Machine-learning estimates (not calculations).

* CaUCuP2O10 (No. 2), at 300 kelvin: ML-DFT (r2SCAN) isotopically pure lattice thermal conductivity 2.1 W m-1 K-1
* CaGe2O5 (No. 15), migration of the Ca vacancy, ion charge: 2, path: the easiest: ML-r²SCAN on a learned potential's paths barrier height for migration 3.4 eV
* bilayer NbWS4: ML-r²SCAN+rVV10 (remark: this method failed a lab check) work of separation 0.38 J/m2
* junction between Zn0.75Cd0.25S0.625Te0.375 and AlAsP (P fraction 0.75), (001) orientation, at the in-plane lattice constant of Cd0.5625Mg0.4375S: ML-HSE06+SOC (remark: this method failed a lab check) valence-band edge of Zn0.75Cd0.25S0.625Te0.375 above that of AlAs0.25P0.75 0.1 eV